SnPSe8S [P-1] / ML-r²SCAN+rVV10 / hole mass 2.3 m0
PbBi2Ta2O9 [Cmcm] / ML-DFT (r2SCAN) / hole mass 1.8 m0
LiSc2F7 [Cmmm] / ML-DFT (r2SCAN) / hole mass 5 m0
UTe2Cl2 [C2/m] / ML-r²SCAN+rVV10 / hole mass 1.9 m0
CsMgVO4 [Pnma] / ML-DFT (r2SCAN) / hole mass 5 m0
Ho2Sc2Al3BO12 [P21/c] / ML-DFT (r2SCAN) / hole mass 6 m0
CaTa2Al2SiN8 [Pmn21] / ML-DFT (r2SCAN) / hole mass 1.9 m0
K3TiCl7 [Cm] / ML-DFT (r2SCAN) / hole mass 4 m0
ZnMg2MnO4 [I4/mmm] / ML-DFT (r2SCAN) / hole mass 1.8 m0
NaO4H4F [Pbca] / ML-DFT (r2SCAN) / hole mass 28 m0
Zn2CrPbF9 [P21/c] / ML-r²SCAN+U / hole mass 11 m0
Rb4Sb3Te2Pb [P-3m1] / ML-DFT (r2SCAN) / hole mass 0.8 m0